ML-r2SCAN+rVV10 predicts that foordite SnNb2O6(100) covered by fcc Ag(111) (remark: this method failed a lab check) has a work of interfacial separation of 0.56 J m-2.

ML-r2SCAN+rVV10 gives the (201) face of NaSn2Bi3RhAu4 in Pnma, #62 a work function of 4.14 eV.